Rough figures, taken from calculations and perturbed at random

Compound; Symmetry; Case; Functional; Remark; Result
zinc-blende SiGe; F-43m, cubic; pair made of the germanium vacancy and a fluorine interstitial defect, long-range-ordered alloy; approximate hybrid DFT (HSE06); "v_Ge–F_i(+1) can rearrange into a lower defect; v_Ge–F_i can rearrange into a lower defect; v_Ge(0) can rearrange into a lower defect; F_i(+1) can rearrange into a lower defect; F_i can rearrange into a lower defect"; pair binding energy for EF at the VBM (energy released on pairing) 2.14 eV
β-silicon carbide; -; pair made of aluminum incorporated on the silicon sublattice and boron incorporated on the carbon sublattice; approximate hybrid DFT (HSE06); -; pair binding energy for Al_{Si}^{-} + B_{C}^{0} → (Al_{Si}-B_{C})^{-} (energy released on pairing) 0.48 eV
cubic calcium fluoride; -; calcium divacancy; approximate hybrid DFT (HSE06); "the host may rearrange around v_Ca–v_Ca(-2); v_Ca–v_Ca(-3) may not be converged"; charge-state transition level (2-/3-) referenced to the VBM 3.13 eV
IGZO; P2/m, monoclinic; pair made of hafnium incorporated on the indium sublattice and the gallium vacancy, long-range-ordered alloy; approximate hybrid DFT (HSE06); "Hf_In–v_Ga(+2) can rearrange into a lower defect; the host may rearrange around Hf_In–v_Ga(+2); Hf_In–v_Ga can rearrange into a lower defect; the host may rearrange around v_Ga(0); v_Ga can rearrange into a lower defect"; pair binding energy for Hf_{In}^{+} + V_{Ga}^{0} + h⁺ → (Hf_{In}-V_{Ga})^{2+} (energy released on pairing) 1.15 eV